Output of a DFT surrogate for materials that may not exist (not calculations).

With ML-HSE, we obtain for Sr₂₁Nb₁₄FeSn₁₄ (P4mm, tetragonal) an estimated band gap of 0.00 eV.

Calculations on CsTlCd₂S₄ (I222, orthorhombic) with ML-HSE yield an estimated band gap of 2.44 eV.

Calculations on Ca₉La₂In₂Rh₂O₁₈ (C2, monoclinic) with ML-HSE yield an estimated band gap of 3.52 eV.

With ML-HSE, we obtain for K₃HBrCl (P2₁/m, monoclinic) an estimated band gap of 4.72 eV.